Estimated by a model fitted to DFT

{"formula": "SiC", "sg": "P63mc", "case": "vacancy-assisted Re on C sites (with V_C) in charge state -2, 4H", "xc": "ML-predicted r2SCAN", "hopping barrier for long-range diffusion [eV]": 3.76}